monoclinic Mo2K2O7 (space group C2/m) was studied in ML-r2SCAN+rVV10 shifted to the HSE06 gap, where its refractive index n (λ → ∞) equals 1.82.

Within ML-r2SCAN shifted to the HSE06 gap, tetragonal Bi2ScO4Br (space group P4/mmm) is found to have a refractive index n (λ → ∞) of 2.33.

monoclinic Mo3GaSr6O14 (space group C2) was studied in ML-r2SCAN+U shifted to the HSE06 gap, where its refractive index n (λ → ∞) equals 2.49.

Within ML-r2SCAN shifted to the HSE06 gap, trigonal AlMgLiF6 (space group P-31c) is found to have a refractive index n (λ → ∞) of 1.395.

Within ML-r2SCAN shifted to the HSE06 gap, monoclinic AlCa2NO6 (space group P2_1/c) is found to have a refractive index n (λ → ∞) of 1.88.

Within ML-r2SCAN+rVV10 shifted to the HSE06 gap, monoclinic C12H14CaN8 (space group P2_1/c) is found to have a refractive index n (λ → ∞) of 1.72.

monoclinic TaBaF7 (space group P2_1/c) was studied in ML-r2SCAN+U shifted to the HSE06 gap, where its refractive index n (λ → ∞) equals 1.532.

orthorhombic C12H20Si2 (space group C222_1) was studied in ML-r2SCAN+rVV10 shifted to the HSE06 gap, where its refractive index n (λ → ∞) equals 1.66.

Within ML-r2SCAN shifted to the HSE06 gap, KLi6TaO6 (space group R-3m) is found to have a refractive index n (λ → ∞) of 1.78.

Within ML-r2SCAN+rVV10 shifted to the HSE06 gap, rhombohedral Ac2BaO4 (space group R-3m) is found to have a refractive index n (λ → ∞) of 1.96.

CaBiCuS3 (space group Pnma) was studied in ML-r2SCAN shifted to the HSE06 gap with spin–orbit coupling, where its refractive index n (λ → ∞) equals 3.08.

Within ML-r2SCAN+rVV10 shifted to the HSE06 gap, trigonal PuRbCl6 (space group P-31c) is found to have a refractive index n (λ → ∞) of 1.86.

Within ML-r2SCAN+rVV10 shifted to the HSE06 gap, monoclinic C10H8Br4N2Pt (space group Pc) is found to have a refractive index n (λ → ∞) of 2.00.

Within ML-r2SCAN shifted to the HSE06 gap, monoclinic Na2Sb4O11 (space group C2/m) is found to have a refractive index n (λ → ∞) of 1.78.

RbK3P2O7 (space group C2221) was studied in ML-r2SCAN shifted to the HSE06 gap, where its refractive index n (λ → ∞) equals 1.543.

Within ML-r2SCAN shifted to the HSE06 gap, CaAcAsH2 (space group Cmcm) is found to have a refractive index n (λ → ∞) of 2.88.